Estimated by a model fitted to DFT

crystal & theory & remark & result \\
\hline
P63/mmc Ru(10-10) on P42/mnm CoGa3(111) & ML-predicted r²SCAN+rVV10 & - & work of separation (WoS) 3.85 J m-2 \\
P-43m Cu3TaTe4(100) on I-42m Cu2ZnSiTe4(001) & ML-predicted r²SCAN+rVV10 & - & work of separation (WoS) 0.82 J m-2 \\
tetragonal Zr5Te4(100) deposited on tetragonal ZnSnP2(110) & ML-predicted r²SCAN+rVV10 & this method failed a lab check: work of separation & work of separation (WoS) 1.16 J m-2 \\
Cmcm Nb2B3(010) on P4/mbm V3B2(100) & ML-predicted r²SCAN+rVV10 & - & work of separation (WoS) 5.46 J m-2 \\
Zn(0001) on B-ended ZrB2(0001) (aluminium diboride structure) & ML-predicted r²SCAN+rVV10 & this method has passed no lab check, and failed one on pairs that react & interfacial cleavage energy 2.57 J m-2 \\
monoclinic LuNbO4(010) deposited on rock-salt LiI(111) & ML-predicted r²SCAN+rVV10 & - & work of separation (WoS) 0.46 J m-2 \\
tetragonal MgH2(110) deposited on tetragonal Ag2BaGeS4(001) & ML-predicted r²SCAN+rVV10 & - & work of separation (WoS) 0.66 J m-2 \\
zinc-blende AlSb(110) deposited on tetragonal Ba2ZrO4(001) & ML-predicted r²SCAN+rVV10 & - & work of separation (WoS) 0.67 J m-2 \\
orthorhombic Pd3S(001) deposited on cubic CeO2(110) & ML-predicted r²SCAN+rVV10 & this method failed a lab check: work of separation & work of separation (WoS) 1.52 J m-2 \\
orthorhombic CrB(111) deposited on orthorhombic ScAlN2(110) [wurtzite (10-10)] & ML-predicted r²SCAN+rVV10 & this method failed a lab check: work of separation & work of separation (WoS) 2.33 J m-2 \\
monoclinic Pd7Se2(001) deposited on tetragonal ScVO4(101) & ML-predicted r²SCAN+rVV10 & this method failed a lab check: work of separation & work of separation (WoS) 0.92 J m-2 \\
Fd-3m LaNi2(100) on P6/mmm LaCu2(10-11) & ML-predicted r²SCAN+rVV10 & - & work of separation (WoS) 2.45 J m-2 \\
MAX-phase Ti2AlN(0001) deposited on C40 TaGe2(10-11) & ML-predicted r²SCAN+rVV10 & - & work of separation (WoS) 4.1 J m-2 \\
tetragonal TiAl3(001) deposited on cubic SrZrO3(100) & ML-predicted r²SCAN+rVV10 & this method failed a lab check: work of separation & work of separation (WoS) 1.48 J m-2 \\
Ca(111)/CaZrO3(001) interface & ML-predicted r²SCAN+rVV10 & this method failed a lab check: a work of adhesion's change between two substrates & interfacial cleavage energy 1.14 J m-2 \\
cubic LaSe(100) deposited on tetragonal W5Si3(100) & ML-predicted r²SCAN+rVV10 & - & work of separation (WoS) 2 J m-2 \\
I4/mmm BaO2(110) on P-3m1 La2O2Se(0001) & ML-predicted r²SCAN+rVV10 & - & work of separation (WoS) 0.67 J m-2 \\
C2/m TaAs2(10-1) on P63/mmc Co(0001) & ML-predicted r²SCAN+rVV10 & - & work of separation (WoS) 2.49 J m-2 \\
hexagonal Sr(10-10) deposited on cubic HfC(100) & ML-predicted r²SCAN+rVV10 & - & work of separation (WoS) 1.35 J m-2 \\
orthorhombic Rb2PtS2(011) deposited on orthorhombic CuSbS2(001) & ML-predicted r²SCAN+rVV10 & - & work of separation (WoS) 0.54 J m-2 \\
orthorhombic Pd3Te2(010) deposited on orthorhombic CuTe(001) & ML-predicted r²SCAN+rVV10 & - & work of separation (WoS) 0.71 J m-2 \\
anti-ThCr2Si2-type La2BiO2(101) deposited on cubic SrF2(111) & ML-predicted r²SCAN+rVV10 & this method failed a lab check: work of separation & work of separation (WoS) 0.65 J m-2 \\
hexagonal Zr5Ge3(0001) deposited on orthorhombic ZrTe5(010) & ML-predicted r²SCAN+rVV10 & - & work of separation (WoS) 2.05 J m-2 \\
orthorhombic CaTi2O4(001) deposited on fcc Co(111) & ML-predicted r²SCAN+rVV10 & - & work of separation (WoS) 2.62 J m-2 \\